A fitted model's guesses for possibly hypothetical materials (not first-principles results).

Task: estimate the ML-DFT-r2SCAN result for Ca₂LaSbO₆ in R3, rhombohedral.
Answer: longitudinal sound velocity 6.17 km/s

Task: estimate the ML-DFT-r2SCAN result for Zr2Te7Rh2S in Pmm2.
Answer: longitudinal sound velocity 3.04 km/s

Q: What does ML-r2SCAN+rVV10 give for Ga₇Se₁₀ in R32, rhombohedral?
A: The longitudinal sound velocity is 3.46 km/s.

Task: estimate the ML-DFT-r2SCAN result for YAgZn₁₁ in C2/m, monoclinic.
Answer: longitudinal sound velocity 4.65 km/s

Task: estimate the ML-DFT-r2SCAN result for Ta4Pd3Au in Pmm2.
Answer: longitudinal sound velocity 4.44 km/s

Q: What does ML-DFT-r2SCAN give for Th3MnSi5 in P-62c?
A: The longitudinal sound velocity is 4.84 km/s.

Q: What does ML-DFT-r2SCAN give for ScZrMo₄ in F4̄3m, cubic?
A: The longitudinal sound velocity is 5.67 km/s.

Q: What does ML-DFT-r2SCAN give for potassium tetrahydrogallate (KGaH₄) in Pnma, orthorhombic?
A: The longitudinal sound velocity is 3.34 km/s.